# Values estimated by a neural network for materials that may not exist (not simulated directly)

CaNi2Si (space group P63/mmc, #194) by ML-DFT-r2SCAN => plasma frequency ωp 5.6 eV